Surrogate-model predictions

formula; symmetry; system; method; binding energy E_b (positive = bound) for Fermi level at the conduction band minimum [eV]
monoclinic HfO2; No. 14; Ti_Hf-I_O associate; ML-DFT-HSE06; 0.64